1. PbPd₂Y₂ in P4/mbm, tetragonal: ML-r2SCAN meta-GGA plasma frequency 4.3 eV
2. Y₅Nd₅Te₃O₃ in P6₃/mcm, hexagonal, yttrium vacancy migration, path: the easiest: ML-r2SCAN on a learned potential's paths migration barrier 1.5 eV
3. (201) Mn₅O₈ surface in C2/m, monoclinic: ML-r2SCAN+U ionization potential 5.8 eV
4. amorphous La70Al24B6 oxynitride with 14% N: ML-r2SCAN+rVV10 (remark: a learned potential made the glass) formation energy -3.2 eV/atom
5. lithium nitrate in R3̄, rhombohedral: ML-r2SCAN+rVV10 mean electron effective mass 4 electron masses
6. TiYAcSi₃ in P1, triclinic: ML-r2SCAN+rVV10 (remark: without LO-TO splitting) highest zone-center phonon frequency 404 cm⁻¹
7. Y₆WO₁₂(101̄1) covered by CuGaS₂(110), fit 2: ML-r2SCAN+rVV10 with HSE06 band edges valence offset (film less substrate) 2.3 eV
8. (310) mercury thioindate thiospinel surface, from the bulk band edges: ML-HSE06 hybrid DFT ionization potential 6.8 eV
9. MnTeS₂ in P2/m, monoclinic: ML-r2SCAN meta-GGA predicted band gap 0.0 eV
10. Hf₄NaK₃O₈F₄ in P2₁/m, monoclinic, aluminum substitutional on hafnium (AlHf): ML-r2SCAN with HSE06 band edges (remark: further charges may be stable) transition level above valence band (0/-1) 1.6 eV
11. TiGaSbO₆ in P4₂nm, tetragonal: ML-r2SCAN, quasi-harmonic to first order mean linear thermal expansion at 300 K by r2SCAN 5 10⁻⁶/K
12. amorphous copper-arsenic-selenium-sulfur (13 at.% Cu, 2 at.% As, 34 at.% Se and 51 at.% S): ML-r2SCAN with HSE06's shift (remark: a learned potential made the glass; this method failed a lab check) predicted Tauc gap 1.4 eV
13. Os/AlSb(001) stack: ML-r2SCAN meta-GGA interface energy 1.5 J/m²
14. In(NO₃)₂·2H₂O in P2₁/c, monoclinic: ML-r2SCAN+rVV10 mean electron effective mass 11 electron masses
15. fcc platinum, Si as a dilute alloying solute: ML-r2SCAN meta-GGA heat of solution from its element -1.4 eV
16. (211) Ti₃Mo₃N surface in Fd3̄m, cubic: ML-r2SCAN meta-GGA surface energy 2.6 J/m²
17. Si(111) covered by BiO₂(100), fit 3: ML-r2SCAN+rVV10 with HSE06 band edges valence offset (film less substrate) -1.1 eV
18. HgZnSe2 in C2/c: ML-r2SCAN and r2SCAN+rVV10 static dielectric constant 13
19. interface between Be(0001) and Si₂N₂O(010): ML-r2SCAN+rVV10 with HSE06 band edges electron barrier 3.9 eV
20. Al₂BeSiO₆ in P2₁/c, monoclinic, 300 K: ML-r2SCAN meta-GGA isotopically pure lattice thermal conductivity 24 W/(m K)
21. film of ThTe(110) on LiF(100): ML-r2SCAN+rVV10 with HSE06 band edges (remark: this method failed a lab check) electron barrier 3.9 eV
22. amorphous indium-arsenic-tellurium (25 at.% In, 17 at.% As and 58 at.% Te): ML-r2SCAN+rVV10 (remark: a learned potential made the glass) formation energy -0.1 eV/atom
23. Cu₃Ra₂O₄Cl₂ in P3m1, trigonal: ML-PBEsol+U static dielectric constant 11
24. Sn₅Sr₆Rb₆Te₃ in P6₃/m, hexagonal: ML-r2SCAN+rVV10 formation energy -0.9 eV per atom
25. In₂IrPdLa in I4̄m2, tetragonal: ML-r2SCAN meta-GGA predicted band gap 0.0 eV
26. MgPbGeS₄ in I4̄, tetragonal: ML-HSE06 hybrid DFT electronic permittivity 5.9
27. K3SbO in P1, interstitial Au: an ML model of the study of a defect (r2SCAN, against HSE06's band edges) (remark: further charges may be stable) defect's formation energy in mid-gap, under the growth that favours it 1.2 eV
28. LiO(112̄0) covered by HoNiSb(110): ML-r2SCAN+rVV10 with HSE06 band edges (remark: 4f levels left out) valence offset (film less substrate) 3.0 eV
29. Al₂O₃/crystalline VMo interface: ML-r2SCAN meta-GGA (remark: a learned potential made the glass) unrelaxed work of separation 2.7 J/m²
30. (114) GaSc₂YO surface in P4/mmm, tetragonal: ML-r2SCAN meta-GGA work function 3.1 eV
31. PuCe₃Te₄S₁₆ in P1̄, triclinic: ML-HSE06 hybrid DFT predicted band gap 1.2 eV
32. amorphous germanium-arsenic-tellurium-sulfur (20 at.% Ge, 46 at.% As, 12 at.% Te and 22 at.% S): ML-r2SCAN+D3 (remark: a learned potential made the glass) formation energy 0.0 eV/atom